Estimates, from a fitted model

ML-estimated Debye temperature [K]:
Ni6PTa | 360
NbPPt | 320
Ca4GaSb7Sr5 | 220
PrZn2 (Imma) | 220
GeLaPd | 240
V0.3Nb0.7 | 290
Na7Sb6Ge6SO7 | 230
monoclinic C4CsK3N2O2S (C2/m) | 190